| crystal | symmetry | system | theory | result |
|---|---|---|---|---|
| amorphous SiTaO$_x$N$_y$ (Si:Ta = 86:14, O:N = 77:23) | - | - | an ML model of a learned potential | density (d) 3.24 g/cm^3 |
| Ag2 Br3 I1 Zn1 | Cm | - | ML-r2SCAN+rVV10 | hole effective mass 1.22 m₀ |
| 1L PbI$_2$ in contact with Au(100) | - | - | ML-r2SCAN+rVV10 | unrelaxed W$_{sep}$ 0.44 J/m2 |
| Ba1 N6 Tc3 | P-62m | (10-10) slab | ML-r2SCAN | E$_{vac}$ − E$_F$ 3.67 eV |